Values estimated by a neural network for known or invented materials (not calculations):

Ru$_{2}$B$_{3}$ on top of CdS(0001) by ML-r2SCAN with HSE06 band edges (remark: this method failed a lab check) => n-type Schottky barrier height 0.07 eV
PdTe2 on β-Ga2O3(-201) by ML-r2SCAN with HSE06 band edges (remark: this method failed a lab check) => n-type Schottky barrier height 1.21 eV
LaH$_{2}$ on top of ZnO(000-1) by ML-r2SCAN with HSE06 band edges (remark: this method failed a lab check) => n-type Schottky barrier height 0.03 eV
YB2 on O-terminated diamond(001) by ML-r2SCAN with HSE06 band edges (remark: this method failed a lab check) => n-type Schottky barrier height 3.65 eV
Cd on GaN(10-10) by ML-r2SCAN with HSE06 band edges (remark: this method failed a lab check) => n-type Schottky barrier height 1.16 eV
TaPt3 on ZnO(0001) by ML-r2SCAN with HSE06 band edges (remark: this method failed a lab check) => n-type Schottky barrier height -0.60 eV
CoSn2 on AlAs(001) by ML-r2SCAN with HSE06 band edges (remark: this method failed a lab check) => n-type Schottky barrier height 0.96 eV
NbS on top of GaN(10-10) by ML-r2SCAN with HSE06 band edges (remark: this method failed a lab check) => n-type Schottky barrier height 0.84 eV
Ir$_{2}$Si on top of CdTe(110) by ML-r2SCAN with HSE06 band edges (remark: this method failed a lab check) => n-type Schottky barrier height 0.16 eV
NbCr2 on In2AsP(001) by ML-r2SCAN with HSE06 band edges (remark: this method failed a lab check) => n-type Schottky barrier height 0.00 eV
PdTe on 3C-SiC(001) by ML-r2SCAN with HSE06 band edges (remark: this method failed a lab check) => n-type Schottky barrier height 0.50 eV
HfGa$_{2}$ on top of Si(001), with segregated W by ML-r2SCAN with HSE06 band edges (remark: this method failed a lab check) => n-type Schottky barrier height 0.29 eV
VN on ZnO(0001) by ML-r2SCAN with HSE06 band edges (remark: this method failed a lab check) => n-type Schottky barrier height -0.34 eV
Ti$_{5}$Te$_{4}$ on top of O-terminated diamond(001) by ML-r2SCAN with HSE06 band edges (remark: this method failed a lab check) => n-type Schottky barrier height 2.62 eV
Pd on 4H-SiC(0001) by ML-r2SCAN with HSE06 band edges (remark: this method failed a lab check) => n-type Schottky barrier height 1.71 eV
Ca$_{3}$Au on top of CdSe(0001) by ML-r2SCAN with HSE06 band edges (remark: this method failed a lab check) => n-type Schottky barrier height -0.58 eV
IrSn$_{2}$ on top of Si(111) by ML-r2SCAN with HSE06 band edges (remark: this method failed a lab check) => n-type Schottky barrier height 0.69 eV
NbAl3 on InP(001) by ML-r2SCAN with HSE06 band edges (remark: this method failed a lab check) => n-type Schottky barrier height 0.22 eV
TiPt$_{3}$ on top of 6H-SiC(0001) by ML-r2SCAN with HSE06 band edges (remark: this method failed a lab check) => n-type Schottky barrier height 1.64 eV
RhIn on top of SiGe(001) by ML-r2SCAN with HSE06 band edges (remark: this method failed a lab check) => n-type Schottky barrier height 0.78 eV
Nb$_{3}$Au$_{2}$ on top of α-Ga$_{2}$O$_{3}$(0001) by ML-r2SCAN with HSE06 band edges (remark: this method failed a lab check) => n-type Schottky barrier height 0.41 eV
ZrIr$_{2}$ on top of diamond(111) by ML-r2SCAN with HSE06 band edges (remark: this method failed a lab check) => n-type Schottky barrier height 4.13 eV
Ag$_{3}$Sn on top of CdZnTe$_{2}$(110) by ML-r2SCAN with HSE06 band edges (remark: this method failed a lab check) => n-type Schottky barrier height 0.69 eV
YCu$_{2}$ on top of ZnO(0001) by ML-r2SCAN with HSE06 band edges (remark: this method failed a lab check) => n-type Schottky barrier height -0.55 eV